Read every value below as a machine-learned estimate of what the stated method would give, not as a calculation or measurement. Some random noise has been added.

ML-estimated DFT (r2SCAN) | one Se atom in place of a host Si atom at the interface between NiSi2 (fluorite type) and SiGe(100) (remark: an idealized interface) | interfacial segregation energy | about -1.3 eV
For the HfMo2/Si(100) heterointerface hosting the Ag interstitial (remark: an idealized interface), we find the ML-estimated DFT (r2SCAN) dopant segregation energy to be -2.5 eV.
The ML-estimated hybrid DFT (HSE06) number for the binding energy Eb for neutral defects (positive if bound) of a vacancy of As next to Au on B's site in cubic BAs (F-43m) is 3.84 eV.
We report the ML-estimated hybrid DFT (HSE06) binding energy (neutral pair from neutral constituents, positive = bound) for the Bi-Cu pair (Bi_Si–Cuᵢ) in Si-I as 0.0 eV.
At the ML-estimated r²SCAN+rVV10 level, the relaxed work of separation (cost per unit area of detaching the film, with the impurity on the more favourable face) for the Rh(001)-on-rutile-type IrO2(100) interface carrying a sheet density of 1.3e15 O atoms per cm² (remark: this method has passed no lab check, and failed one on pairs that react) is about 2.1 J m⁻².
For an overlayer of Au(001) on rutile-type ZnF2(110) with O at an areal density of 9.7 nm^-2 at the buried interface (remark: not checked against measurements), the separation energy per unit area (after relaxation, impurity kept on the side that minimizes the energy) at the ML-estimated DFT (r2SCAN) level of theory is 0.2 J m⁻².
ML-estimated DFT (r2SCAN) dopant segregation energy (best interface site relative to the semiconductor interior, negative if the interface is preferred) for an extra Fe atom between lattice sites at the buried interface of TiAl-covered SiGe(100) (remark: an idealized interface): about -3.0 eV.
For reference, the ML-estimated r²SCAN+rVV10 interfacial work of separation for Pt(001) bonded to Re-terminated rhenium diboride-type ReB2(0001) with an amount of B equivalent to 1.09 ML in between (remark: this method has passed no lab check, and failed one on pairs that react) is about 4.6 J m⁻².
Estimated pairing energy (neutral pair from neutral constituents, > 0 is attractive) for hydrogen at the oxygen position adjacent to strontium at the aluminum position (H_O–Sr_Al) in θ-Al2O3 (ML-estimated hybrid DFT (HSE06)): 2.20 eV.
In the case of the (P(Si) + C(Si)) complex in zinc-blende Si0.5Ge0.5 (No. 216, alloy with ordered site occupancy), the binding energy (positive if they attract) (between neutral defects) from ML-estimated hybrid DFT (HSE06) is 0.4 eV.
The ML-estimated hybrid DFT (HSE06) binding energy Eb (positive = bound) for neutral defects for the V_S–C_W complex in 2H-WS2 is 1.2 eV.
If you need the attachment energy (one extra neutral interstitial joining a neutral cluster, positive if bound) for a vacant site bordered by four Be in substitutional positions in diamond-cubic Ge (#227) after capturing the Cu_i defect, ML-estimated hybrid DFT (HSE06) gives about 1.99 eV.
